Estimates, from a fitted model

# ML-estimated bulk modulus [GPa]; ML-estimated melting point [K]
Dy2 Mn1 O4 [Fd-3m]: 146, 2188
Si0.04C0.96O2: 10.1, 297
Ce0.85La0.15Cu2Si2: 111, 1644
La2 O9 Sb3: 108, 1683
Fe0.76Mg1.24SiO4: 143, 1723
O3 Rb3 Sc1: 41.8, 1178
O6 Sm1 Sr2 Ta1: 140, 2703
Ir7Ga: 323, 2272